Rough figures, taken from calculations and perturbed at random

Q: What does approximate HSE give for Na migration by the interstitial mechanism in Al2O3 (space group R-3c) (corundum, charge +1)?
A: The migration energy for two-dimensional diffusion in the (0 0 1) plane is 2.3 eV.

Task: estimate the approximate HSE result for Cu on Zn's site next to Li on Zn's site in wurtzite ZnO (space group P63mc).
Answer: (0/−1) level relative to the valence band maximum 1.25 eV